These calculated values have been blurred a little, so none is exact

- bixbyite In2O3, Zr_In-V_In pair: approximate HSE06 (remark: the host may rearrange around Zr_In–v_In(+1)) binding energy (positive if they attract) (Fermi level at mid-gap) 0.63 eV
- 4H-SiC, Ge on Si's site next to interstitial O: approximate HSE06 binding energy (Fermi level at the conduction band's bottom) -0.15 eV
- monoclinic ZrO2, C on the O site beside an Al_Zr substitution: approximate HSE06 binding energy with pair and constituents neutral 3.7 eV
- β-Si3N4, C on N's site next to P on Si's site: approximate HSE06 binding energy of the +2 complex -0.24 eV
- hexagonal GaN, 1NN complex of the H_i defect with one O atom in place of a host N atom: approximate HSE06 neutral complex dissociation energy 1.38 eV
- monoclinic HfO2, In_Hf substitution paired with yttrium replacing a hafnium atom: approximate HSE06 association energy for In_Hf(-1) + Y_Hf(-1) → In_Hf–Y_Hf(-2) -0.34 eV
- zinc-blende GaAs, Si occupying one As site paired with substitutional Si on the As site at nearest-neighbour distance: approximate HSE06 neutral binding energy 0.53 eV
- alpha-Al2O3 (space group R-3c), vacancy left by a missing O atom next to C substituting for Al: approximate HSE06 (remark: a lower state of C_Al–v_O(+4) may be missing; C_Al–v_O(+4) may not be converged; C_Al–v_O can rearrange into a lower defect) binding energy (Fermi level at the valence band's top) 0.4 eV
- α-quartz SiO2, B_Si-P_Si pair: approximate HSE06 binding energy at E_F = mid-gap 1.18 eV
- crystalline InGaZnO4, with Ga and Zn ordered in rows, Mg-on-Zn substitution with the W_In substitutional defect as its nearest neighbour: approximate HSE06 binding energy for Mg_Zn(0) + W_In(+1) → Mg_Zn–W_In(+1) -0.04 eV
- zinc-blende InP (space group F-43m), P on In's site next to Si on In's site: approximate HSE06 reaction energy gain for P_In(+2) + Si_In(+1) → P_In–Si_In(+3) -0.85 eV
- diamond-cubic Ge, 1NN complex of S at a site normally held by Ge with the C-on-Ge substitution: approximate HSE06 binding energy (positive if they attract) (between neutral defects) 1.52 eV